Surrogate-model predictions

TaN(100) [Fm-3m] covered by AuSn(10-10) [P63/mmc]; ML-r2SCAN+rVV10; work of interfacial separation: 1.3 J/m²
BaZnF4(010) [Cmc21] covered by CdSnP2(110) [I-42d]; ML-r2SCAN+rVV10; work of interfacial separation: 0.6 J/m²
R-3c GaF3(10-14) on I-42d CuInTe2(110); ML-r2SCAN+rVV10; work of interfacial separation: 0.6 J/m²
TiAl(101) [P4/mmm] covered by ZrH2(101) [I4/mmm]; ML-r2SCAN+rVV10; work of interfacial separation: 2.7 J/m²
TmNiSb(110) [F-43m] covered by TaMoN(001) [P4/nmm]; ML-r2SCAN+rVV10 (remark: this method failed a lab check: work of separation); work of interfacial separation: 1.8 J/m²
Al(001)/KCl(110) (rock salt type) interface; ML-r2SCAN+rVV10 (remark: this method failed a lab check: a work of adhesion's change between two substrates); work of separation (WoS): 0.3 J/m²
NbRh3(110) [Pm-3m] covered by Bi3Se4(0001) [R-3m]; ML-r2SCAN+rVV10; work of interfacial separation: 2.8 J/m²
VH2(111) [Fm-3m] covered by Ir3Si4(100) [Pnma]; ML-r2SCAN+rVV10; work of interfacial separation: 2.2 J/m²
Rb2HgO2(001) [I4/mmm] covered by Ag(110) [Fm-3m]; ML-r2SCAN+rVV10 (remark: this method failed a lab check: work of separation); work of interfacial separation: 0.5 J/m²
SrHg(110) [Pm-3m] covered by Ta(111) [Im-3m]; ML-r2SCAN+rVV10; work of interfacial separation: 2.1 J/m²
Fm-3m K2O(111) on R-3m La2GeI2(0001); ML-r2SCAN+rVV10; work of interfacial separation: 0.4 J/m²
Ge4As2Te7(0001) [R-3m] covered by CaAg(010) [Cmcm]; ML-r2SCAN+rVV10 (remark: this method failed a lab check: work of separation); work of interfacial separation: 1.1 J/m²
Pm-3m ScAl3(110) on P4/nmm LaCuOSe(100); ML-r2SCAN+rVV10 (remark: this method failed a lab check: work of separation); work of interfacial separation: 1.7 J/m²
OsP2(001) [Pnnm] covered by Nb2C(100) [Pnma]; ML-r2SCAN+rVV10 (remark: this method failed a lab check: work of separation); work of interfacial separation: 4.6 J/m²
I4/m Nb5Se4(110) on P-6m2 NbN(10-10); ML-r2SCAN+rVV10; work of interfacial separation: 1.1 J/m²
Pm-3n Nb3Sn(110) on Pbca HfO2(010); ML-r2SCAN+rVV10 (remark: this method failed a lab check: work of separation); work of interfacial separation: 2.4 J/m²
Li3Sb(110) [Fm-3m] covered by Ag(100) [Fm-3m]; ML-r2SCAN+rVV10 (remark: this method failed a lab check: work of separation); work of interfacial separation: 1.3 J/m²
Fm-3m TiC(100) on F-43m TbNiSb(100); ML-r2SCAN+rVV10 (remark: this method failed a lab check: work of separation); work of interfacial separation: 2.1 J/m²
Al3Sc(111)/LiTaO3(11−20) (lithium niobate type) interface; ML-r2SCAN+rVV10 (remark: this method failed a lab check: a work of adhesion's change between two substrates); work of separation (WoS): 1.5 J/m²
Zn2V2O7(110) [C2/m] covered by TaTe2(20-1) [C2/m]; ML-r2SCAN+rVV10 (remark: this method failed a lab check: work of separation); work of interfacial separation: 0.3 J/m²
R-3c LaCuO3(10-14) on P6/mmm TaB2(10-11); ML-r2SCAN+rVV10; work of interfacial separation: 3 J/m²
LaRh2(111) [Fd-3m] covered by LaZn(110) [Pm-3m]; ML-r2SCAN+rVV10; work of interfacial separation: 2.4 J/m²
WP2(111) [Cmc21] covered by Co2AlSi2(0001) [P-3m1]; ML-r2SCAN+rVV10; work of interfacial separation: 2.4 J/m²
BiNbO4(100) [Pnna] covered by BaAg5(0001) [P6/mmm]; ML-r2SCAN+rVV10 (remark: this method failed a lab check: work of separation); work of interfacial separation: 1.3 J/m²
CrB(010) [Cmcm] covered by Fe(110) [Im-3m]; ML-r2SCAN+rVV10; work of interfacial separation: 5.8 J/m²
BaTiO3(110) [P4mm] covered by Tc(10-10) [P63/mmc]; ML-r2SCAN+rVV10 (remark: this method failed a lab check: work of separation); work of interfacial separation: 1.6 J/m²
Cu2HgGeS4(001) [I-42m] covered by YB4(110) [P4/mbm]; ML-r2SCAN+rVV10 (remark: this method failed a lab check: work of separation); work of interfacial separation: 1.9 J/m²
Im-3m Na(110) on R32 Ni3Se2(10-11); ML-r2SCAN+rVV10; work of interfacial separation: 1.1 J/m²
BN(110) [F-43m] covered by CaH2(001) [Pnma]; ML-r2SCAN+rVV10; work of interfacial separation: 1.3 J/m²
P6222 NbSi2(10-10) on I41/amd TbAsO4(110); ML-r2SCAN+rVV10 (remark: this method failed a lab check: work of separation); work of interfacial separation: 1.5 J/m²
Ag3Sn(100) [Pmmn] covered by RhSi(110) [P213]; ML-r2SCAN+rVV10; work of interfacial separation: 1.8 J/m²
K2HgO2(001) [I4/mmm] covered by TbMg(100) [Pm-3m]; ML-r2SCAN+rVV10 (remark: this method failed a lab check: work of separation); work of interfacial separation: 2.1 J/m²